At the ML-r²SCAN level, Ca₃Zn₈Ga (#160) shows an electrical resistivity at 300 K of 36.9 μΩ cm.

According to ML-PBEsol, DyPtAu (#107) has an electrical resistivity at 300 K of 13.1 μΩ cm.

According to ML-PBEsol, Th₃Zr₅C₁₆ (#59) has an electrical resistivity at 300 K of 30.6 μΩ cm.

At the ML-r²SCAN level, TmFe₂In (#225) shows an electrical resistivity at 300 K of 40.0 μΩ cm.

According to ML-r²SCAN, Y3SiS2 (R3m) has an electrical resistivity at 300 K of 26.3 μΩ cm.

According to ML-PBEsol, BaRh₅B₃ (#148) has an electrical resistivity at 300 K of 34.1 μΩ cm.

According to ML-r²SCAN, La₃YSi₈ (#1) has an electrical resistivity at 300 K of 52 μΩ cm.

At the ML-r²SCAN level, HfCsS (#129) shows an electrical resistivity at 300 K of 42.8 μΩ cm.

At the ML-r²SCAN level, Pd₈Cu (#139) shows an electrical resistivity at 300 K of 8.8 μΩ cm.

According to ML-r²SCAN, Sr₂Ni₁₂Ge₇ (#8) has an electrical resistivity at 300 K of 59 μΩ cm.

At the ML-r²SCAN level, Mo₅IrB₄ (#83) shows an electrical resistivity at 300 K of 49 μΩ cm.

At the ML-r²SCAN level, SrCu₂Si₂ (#139) shows an electrical resistivity at 300 K of 10.2 μΩ cm.